Estimated by a model fitted to DFT

{"compound": "hexagonal La(0001)/rhombohedral Sb(0001) interface", "method": "ML-predicted r²SCAN+rVV10", "W_sep [J m-2]": 1.36}
{"compound": "cubic ScAl3(100)/Cu3Au-type VIr3(110) interface", "method": "ML-predicted r²SCAN+rVV10", "W_sep [J m-2]": 5.32}
{"compound": "body-centered cubic Ta(110)/cubic SnTe(100) interface", "method": "ML-predicted r²SCAN+rVV10", "remark": "this method failed a lab check: work of separation", "W_sep [J m-2]": 2.93}
{"compound": "orthorhombic ZrSi(001)/rhombohedral NaErS2(0001) interface", "method": "ML-predicted r²SCAN+rVV10", "remark": "this method failed a lab check: work of separation", "W_sep [J m-2]": 0.71}
{"compound": "D019 Ti3Al(0001)/hexagonal Ta3AlC2(0001) interface", "method": "ML-predicted r²SCAN+rVV10", "W_sep [J m-2]": 4.91}
{"compound": "normal spinel MgIn2S4(100)/tetragonal Ba3SiO5(110) interface", "method": "ML-predicted r²SCAN+rVV10", "W_sep [J m-2]": 1.14}
{"compound": "CuAu(101)/KTaO3(110)", "method": "ML-predicted r²SCAN+rVV10", "remark": "this method failed a lab check: a work of adhesion's change between two substrates", "W_sep [J m-2]": 0.72}
{"compound": "body-centered cubic V(110)/fluorite-type PtIn2(110) interface", "method": "ML-predicted r²SCAN+rVV10", "W_sep [J m-2]": 3.18}